Estimates from a network trained on simulations for real and hypothetical materials (not first-principles results).

Os2NaKO6 in P21/c, #14, V_O⁰, O-rich
functional: ML-r2SCAN
formation energy: 3.4 eV

NaCa2HgAs3O11 in Pma2
functional: ML-HSE06
remark: without LO-TO splitting
highest phonon wavenumber at q = 0 (without LO–TO splitting): 928 cm^-1